{"formula": "NaH₃Se₂O₆", "sg": "Pc, monoclinic", "xc": "ML-DFT-r2SCAN", "static permittivity": 6.7}
{"formula": "Cu2ZnO4", "sg": "I41/amd", "xc": "ML-DFT-r2SCAN", "static permittivity": 11.4}
{"formula": "LiHP₂O₆", "sg": "C2/c, monoclinic", "xc": "ML-DFT-r2SCAN", "static permittivity": 5.39}
{"formula": "Au₂CuRbS₂", "sg": "C2/m, monoclinic", "xc": "ML-r²SCAN+rVV10", "static permittivity": 8.3}